Surrogate-model predictions

We ran ML-predicted r2SCAN+rVV10 on Pbcn MgTe2O5(010) on P-3m1 SrZn2P2(0001) and found that its work of separation is 0.68 J/m^2.
When a tetragonal LaOBr(001)/tetragonal AgAlS2(101) stack is calculated with ML-predicted r2SCAN+rVV10, the work of separation is 0.23 J/m^2.
We ran ML-predicted r2SCAN+rVV10 on a cubic YMg(100)/orthorhombic perovskite GdGaO3(001) stack (remark: this method failed a lab check: work of separation) and found that its work of separation is 2.7 J/m^2.
When a TiSi2(010) [Fddd]/Nowotny–Juza LiZnN(110) stack is calculated with ML-predicted r2SCAN+rVV10 (remark: this method failed a lab check: work of separation), the work of separation is 2.02 J/m^2.
We ran ML-predicted r2SCAN+rVV10 on I4/mcm Ir3Si(101) on Fd-3m ZrMo2(111) and found that its work of separation is 6.01 J/m^2.
When P21212 Pd7Se4(110) on P21/m Pt6Si5(001) is calculated with ML-predicted r2SCAN+rVV10, the work of separation is 2.42 J/m^2.
When a hexagonal ZrB2(10-11)/hexagonal WS2(0001) stack is calculated with ML-predicted r2SCAN+rVV10 (remark: this method failed a lab check: work of separation), the work of separation is 0.65 J/m^2.
When a trigonal Ta2C(01-11)/orthorhombic perovskite LaCrO3(100) stack is calculated with ML-predicted r2SCAN+rVV10 (remark: this method failed a lab check: work of separation), the work of separation is 2.8 J/m^2.
When a hexagonal Ti2AlC(0001)/rhombohedral perovskite LaCuO3(01-12) stack is calculated with ML-predicted r2SCAN+rVV10, the work of separation is 8.73 J/m^2.
We ran ML-predicted r2SCAN+rVV10 on a cubic RuAl(110)/cubic FeSi(110) stack (remark: this method failed a lab check: work of separation) and found that its work of separation is 4.73 J/m^2.
We ran ML-predicted r2SCAN+rVV10 on a hexagonal Nb4AlC3(0001)/orthorhombic YGe(001) stack and found that its work of separation is 2.78 J/m^2.
We ran ML-predicted r2SCAN+rVV10 on Fd-3m TiW(110) [bcc (110)] on P-6m2 NbN(10-12) and found that its work of separation is 4.61 J/m^2.
We ran ML-predicted r2SCAN+rVV10 on a body-centered cubic V(100)/orthorhombic Pt2Ge3(100) stack and found that its work of separation is 4.08 J/m^2.
We ran ML-predicted r2SCAN+rVV10 on I4/mmm In(101) on I41md TaP(001) and found that its work of separation is 3.07 J/m^2.
When a tetragonal K2PdCl4(100)/rhombohedral NaErS2(0001) stack is calculated with ML-predicted r2SCAN+rVV10, the work of separation is 0.79 J/m^2.
We ran ML-predicted r2SCAN+rVV10 on a rhombohedral Sb(0001)/α-CaF2(111) stack (remark: this method failed a lab check: work of separation) and found that its work of separation is 0.23 J/m^2.
When a CsCl-type VTc(100)/cubic YPt3(111) stack is calculated with ML-predicted r2SCAN+rVV10, the work of separation is 4.36 J/m^2.
When Fd-3m ZrW2(111) on Pnma Sr2Si(100) is calculated with ML-predicted r2SCAN+rVV10 (remark: this method failed a lab check: work of separation), the work of separation is 2.05 J/m^2.
We ran ML-predicted r2SCAN+rVV10 on I41/amd BaCu2O2(001) on P4/nmm NdOBr(001) and found that its work of separation is 0.48 J/m^2.
When Pm-3m ScAl3(110) on P4/mmm BaNb7O9(001) is calculated with ML-predicted r2SCAN+rVV10, the work of separation is 1.72 J/m^2.
When an orthorhombic Nb3B4(001)/orthorhombic Sr2Ge(001) stack is calculated with ML-predicted r2SCAN+rVV10 (remark: this method failed a lab check: work of separation), the work of separation is 1.87 J/m^2.
We ran ML-predicted r2SCAN+rVV10 on a pyrite-type PdAs2(100)/tetragonal FePt(001) stack and found that its work of separation is 3.28 J/m^2.
We ran ML-predicted r2SCAN+rVV10 on Fm-3m TiN(100) on R-3m CuGaO2(01-12) (remark: this method failed a lab check: work of separation) and found that its work of separation is 1.85 J/m^2.
When the Ce(001)/C-ended tungsten carbide-structured WC(0001) interface is calculated with ML-predicted r2SCAN+rVV10 (remark: this method has passed no lab check, and failed one on pairs that react), the work of separation is 6.13 J/m^2.